Machine-learning estimates for known or invented materials (not calculations):

compound; symmetry; theory; shear modulus [GPa]
ZnPdMg₆; I4/mmm; ML-DFT-r2SCAN; 26.2